According to ML-r²SCAN+rVV10, tetragonal TiAl(101)/marcasite-type CuSe₂(010) (remark: this method failed a lab check) has a work of separation (WoS) of 3.1 J/m2.
According to ML-r²SCAN+rVV10, P-3m1 Ta2C(01-11) on Cc Cu2SiS3(010), fit 2 (remark: this method failed a lab check) has a work of separation (WoS) of 2.2 J/m2.
At the ML-r²SCAN+rVV10 level, orthorhombic Ir₂Si(001)/hexagonal MoSe₂(0001) (remark: this method failed a lab check) shows a work of separation (WoS) of 0.9 J/m2.
At the ML-r²SCAN+rVV10 level, A15 Nb₃Au(100)/cubic C(100), lattice match 2 (remark: this method failed a lab check) shows a work of separation (WoS) of 5.0 J/m2.
According to ML-r²SCAN+rVV10, R-3m PtCoO2(01-12) on I-42d CuAlTe2(110) (remark: this method failed a lab check) has a work of separation (WoS) of 1.1 J/m2.
At the ML-r²SCAN+rVV10 level, hexagonal PbI₂(0001) [4H polytype]/rhombohedral RbLaO₂(0001) (remark: this method failed a lab check) shows a work of separation (WoS) of 0.2 J/m2.
At the ML-r²SCAN+rVV10 level, P63/m Ca5P3O12F(0001) on P42/mnm TaO2(100) (remark: this method failed a lab check) shows a work of separation (WoS) of 0.9 J/m2.
According to ML-r²SCAN+rVV10, rhombohedral Y₂C(101̄4)/orthorhombic GeSe(100) (remark: this method failed a lab check) has a work of separation (WoS) of 1.8 J/m2.
According to ML-r²SCAN+rVV10, cubic InP(110)/cubic TiN(100) (remark: this method failed a lab check) has a work of separation (WoS) of 0.8 J/m2.
At the ML-r²SCAN+rVV10 level, orthorhombic Sr₂Nb₂O₇(010)/rhombohedral Al₂O₃(112̄3) (remark: this method failed a lab check) shows a work of separation (WoS) of 1.4 J/m2.
At the ML-r²SCAN+rVV10 level, stannite Cu₂CdSnTe₄(001)/δ-Ni₂Si(001) (remark: this method failed a lab check) shows a work of separation (WoS) of 1.6 J/m2.
According to ML-r²SCAN+rVV10, hexagonal BN(0001)/wurtz-stannite Cu₂HgSiSe₄(010) (remark: this method failed a lab check) has a work of separation (WoS) of 0.3 J/m2.
At the ML-r²SCAN+rVV10 level, cubic MgS(100)/zinc-blende ZnTe(111)B (remark: this method failed a lab check) shows a work of separation (WoS) of 0.5 J/m2.
At the ML-r²SCAN+rVV10 level, rhombohedral Bi₄Te₃(101̄4)/hexagonal Pd₂Si(101̄0) (remark: this method failed a lab check) shows a work of separation (WoS) of 1.5 J/m2.
At the ML-r²SCAN+rVV10 level, cubic SrTl(110)/orthorhombic Ta₃S₂(010) (remark: this method failed a lab check) shows a work of separation (WoS) of 1.0 J/m2.
According to ML-r²SCAN+rVV10, orthorhombic RuB₂(100)/tetragonal ZnF₂(110), lattice match 2 (remark: this method failed a lab check) has a work of separation (WoS) of 0.9 J/m2.
According to ML-r²SCAN+rVV10, rhombohedral Sb₂TeSe₂(0001)/TiO₂(101) [P4₂/nmc] (remark: this method failed a lab check) has a work of separation (WoS) of 0.3 J/m2.
At the ML-r²SCAN+rVV10 level, hexagonal ScB₂(101̄1)/tetragonal VNi₃(112) (remark: this method failed a lab check) shows a work of separation (WoS) of 4.2 J/m2.
At the ML-r²SCAN+rVV10 level, Fd-3m C(111) on I4122 CdAs2(100), fit 2 (remark: this method failed a lab check) shows a work of separation (WoS) of 2.4 J/m2.
At the ML-r²SCAN+rVV10 level, orthorhombic V₃B₄(001)/rhombohedral Ba₃As₂O₈(0001) (remark: this method failed a lab check) shows a work of separation (WoS) of 0.9 J/m2.
At the ML-r²SCAN+rVV10 level, rutile IrO₂(110)/orthorhombic Ba₅Sb₄(100) (remark: this method failed a lab check) shows a work of separation (WoS) of 2.5 J/m2.
According to ML-r²SCAN+rVV10, Pm-3m ZrIr3(111) on P-4m2 HgCdTe2(001) [zincblende (100)] (remark: this method failed a lab check) has a work of separation (WoS) of 1.8 J/m2.
At the ML-r²SCAN+rVV10 level, Fm-3m NbC(100) on Fm-3m PtSn2(110), fit 2 (remark: this method failed a lab check) shows a work of separation (WoS) of 1.2 J/m2.
At the ML-r²SCAN+rVV10 level, tetragonal YB₄(100)/InSe(0001) [P6̄m2] (remark: this method failed a lab check) shows a work of separation (WoS) of 1.2 J/m2.